Task: estimate the ML-r2SCAN+rVV10 with HSE06 band edges result for the orthorhombic SrZrO3 (010)/chalcopyrite MgGeP2 (001) interface.
Answer: valence offset (film less substrate) -2.75 eV

Q: What does ML-r2SCAN give for AlCu3Ni2 [Cmmm]?
A: The predicted band gap is 0.00 eV.

Task: estimate the ML-r2SCAN result for the Mg impurity in Cu at T = 600 K.
Answer: free energy of segregation to grain boundaries -0.46 eV

Q: What does ML-HSE06 on a learned potential's paths give for oxygen vacancy migration in NbO6SnTa [P-31c] (ion charge: -2, path: the easiest)?
A: The migration barrier is 0.98 eV.

Task: estimate the ML-r2SCAN+rVV10 result for a film of Sb (0001) on Fe2P-structured Pd2Si (11−21) (remark: this method failed a lab check).
Answer: work of separation 1.16 J/m²

Q: What does ML-r2SCAN+rVV10 with HSE06 band edges give for the point defect Al_i in AlCa3Sb3 [Cmce] (remark: further charges may be stable)?
A: The transition level above valence band (+1/0) is 0.87 eV.

Q: What does ML-evGW0 give for Al4In4N11Sc3 [Cmc21]?
A: The predicted band gap is 3.16 eV.

Task: estimate the ML-r2SCAN result for the (001) surface of ZrRu2Pd2 [I4/mmm].
Answer: surface energy 1.53 J/m2